Machine-learning estimates, not calculations

Substitutional Bi on the C sublattice paired with a Na interstitial in cubic diamond (C) was studied in surrogate HSE06 (remark: shallow levels aren't counted), where its +2/+1 thermodynamic level below the CBM equals 3.16 eV.